1. TlPdCl4 (P-1): ML-r2SCAN+rVV10 hole effective mass m_h* 2.8 mₑ
2. LaYMo2N6 (P1, triclinic): ML-r2SCAN conduction-band effective mass 1.3 mₑ
3. Sm3Sc2Cu3Pd (Fm-3m, cubic): ML-r2SCAN shear modulus of elasticity 23 GPa
4. Ca2Cu2Te3 (R-3m): ML-HSE06 predicted E_gap 1.8 eV
5. Be2Fe on InGaP2(001): ML-r2SCAN with HSE06 band edges (remark: this method failed a lab check) n-SBH 0.7 eV
6. a-La0.8Hf0.2O1.6 gate dielectric on GaN: ML-r2SCAN with hybrid band edges (remark: a learned potential made the glass; this method failed a lab check) conduction band offset (CBO, La0.8Hf0.2O1.6 relative to GaN) 1.8 eV
7. Rh2TiGe (Fm-3m, cubic): ML-PBEsol ρ(300 K) 99 uOhm cm
8. CdZnSi2P4 (I-4, tetragonal), point defect As_Si: ML-HSE06 (remark: further charges may be stable) charge-state transition level (+/0) referenced to the VBM 1.6 eV